Estimates from a network trained on simulations for known or invented materials:

We ran ML-DFT (r2SCAN) on AlF3 (aluminum fluoride) in P41212 and found that its mh* is 6.5 m_0.
When RaCaS2O2 in I4/mcm is calculated with ML-r2SCAN+rVV10, the mh* is 1.25 m_0.